Fr₂TiTe₃O₁₂ [No. 166] was studied in ML-r2SCAN, where its effective mass (holes) equals 2.89 mₑ.
Within ML-r²SCAN+rVV10, ZnF₂ (100) with a Sc₂C (0001) overlayer (remark: this method failed a lab check) is found to have an interface separation energy of 3.81 J m-2.
CaCd2Te2S [P-1] was studied in ML-r²SCAN+rVV10, where its shear modulus of elasticity equals 11.6 GPa.
a-HfO₂ covered by AgNb, with 4.5 interfacial O atoms per nm² was studied in ML-r2SCAN (remark: a learned potential made the glass; this method failed a lab check), where its Φm,eff equals 4.39 eV.